## AgCa3Li2Sc3Se9 in Aea2, No. 41
ML-r2SCAN results
DOS effective mass m_d* of the conduction band: 1.21 m0